Estimates, from a fitted model

Table. ML-estimated dielectric constant.
HfS1.6Te0.4, 28.7
Mg1.8SiNi0.22B0.36O3.64, 6.9
Mn2Tl1.6Cd0.4O7, 24.4
C0.97Yb0.03O2, 3.13
CaYb2La4O10, 26.9
IK0.8Rb0.2, 4.98
Sr3Ca2I3Cl2F5, 8.9
V2Sn3O8, 17.6
MoNi3O20Re4, 7.6
Al0.84In0.16N, 9.9
Li3SbN0.0147B0.0442O4.089, 10.8
Y2TiSe5, 26.3
Na3SeF, 9.1
Ba0.6Sr0.4LaFe2O5.91, 33.5
Sr5Ta1.57Nb2.43O15, 36.8
Lu3Fe5Bi2O15, 37.9